Machine-learning estimates, not calculations

Pbam Y4C5(010) on Pm-3m PrCd(100) was studied in surrogate r2SCAN+rVV10, where its work of separation (WoS) equals 2.35 J/m².
Within surrogate r2SCAN+rVV10, TiH2(101) [I4/mmm] deposited on Ta3N5(001) [Cmcm] (remark: this method failed a lab check: work of separation) is found to have a work of separation (WoS) of 1.94 J/m².